Calculated results with some random noise added

approximate DFT-HSE06 run on HfO2 (Pca21), F on O's site next to a vacancy of Hf (remark: F_O–v_Hf can rearrange into a lower defect) finished: (−/3−) thermodynamic transition level above the valence band edge = 1.59 eV
approximate DFT-HSE06 run on β-gallium sesquioxide (C2/m), Zn–Be complex (ZnGa–BeGa) finished: (0/−) thermodynamic transition level above the valence band edge = 1.44 eV
approximate DFT-HSE06 run on h-boron nitride (P6_3/mmc), O–Mg complex (ON–MgB) finished: (0/−) thermodynamic transition level above the valence band edge = 5.49 eV
approximate DFT-HSE06 run on zircon (ZrSiO4), vacancy–N complex (VO–NO) (remark: N_O–v_O(+4) may not be converged) finished: (4+/3+) thermodynamic transition level above the valence band edge = 0.79 eV
approximate DFT-HSE06 run on hafnium zirconate (Pc), N–La complex (NO–LaZr), alloy in an ordered configuration finished: (2+/+) thermodynamic transition level above the valence band edge = 1.59 eV
approximate DFT-HSE06 run on m-zirconium(IV) oxide, Sr–Ga complex (SrZr–GaZr) (remark: the host may rearrange around Ga_Zr–Sr_Zr(-1)) finished: (−/3−) thermodynamic transition level above the valence band edge = 2.1 eV
approximate DFT-HSE06 run on zinc-blende gallium monoarsenide, Be–As complex (BeGa–AsGa) finished: (+/0) thermodynamic transition level above the valence band edge = 0.8 eV
approximate DFT-HSE06 run on sapphire (aluminum(III) oxide), vacancy–C complex (VAl–CAl) finished: (2+/+) thermodynamic transition level above the valence band edge = 0.55 eV
approximate DFT-HSE06 run on cubic diamond (carbon), P at a substitutional site (PC) finished: (+/0) thermodynamic transition level above the valence band edge = 4.85 eV
approximate DFT-HSE06 run on α-quartz GeO2 (P3121), P on Ge's site next to interstitial H (remark: the host may rearrange around P_Ge–H_i(0)) finished: (2+/0) thermodynamic transition level above the valence band edge = 4.09 eV
approximate DFT-HSE06 run on α-quartz SiO2 (P3221), Mg on Si's site next to P on Si's site (remark: the host may rearrange around Mg_Si–P_Si(+1)) finished: (+/0) thermodynamic transition level above the valence band edge = 1.55 eV
approximate DFT-HSE06 run on 4H-carborundum (P6_3mc), P–As complex (PC–AsSi) (remark: As_Si–P_C(+2) can rearrange into a lower defect; As_Si–P_C(0) can rearrange into a lower defect) finished: (2+/0) thermodynamic transition level above the valence band edge = 3.04 eV
approximate DFT-HSE06 run on disilicon dinitride oxide (Cmc2_1), Al on the Si site (AlSi) finished: (+/0) thermodynamic transition level above the valence band edge = 0.04 eV
approximate DFT-HSE06 run on c-elemental silicon, Si–Zn complex (Si_i–Zn_Si) (remark: Zn_Si–Si_i(+1) has rearranged away from the named sites; Zn_Si–Si_i(0) has rearranged away from the named sites) finished: (+/0) thermodynamic transition level above the valence band edge = 1.03 eV
approximate DFT-HSE06 run on B4 zinc monoxide, N–Ag complex (NO–AgZn) finished: (3+/2+) thermodynamic transition level above the valence band edge = -0.05 eV
approximate DFT-HSE06 run on CaF2 (Fm-3m), interstitial F next to interstitial H finished: (+/0) thermodynamic transition level above the valence band edge = 0.15 eV
approximate DFT-HSE06 run on cubic yttrium sesquioxide (Ia-3), Zr–F complex (ZrY–FO) finished: (0/−) thermodynamic transition level above the valence band edge = 5.55 eV
approximate DFT-HSE06 run on wurtzite GaN (P63mc), Li on Ga's site next to Mg on Ga's site finished: (2−/3−) thermodynamic transition level above the valence band edge = 1.81 eV
approximate DFT-HSE06 run on rutile titanium(IV) oxide (P4_2/mnm), Mg–Mg complex (MgTi–MgTi) (remark: sensitive to the host's soft mode; the host may rearrange around Mg_Ti–Mg_Ti(0); Mg_Ti–Mg_Ti(-4) may not be converged) finished: (0/4−) thermodynamic transition level above the valence band edge = 0.83 eV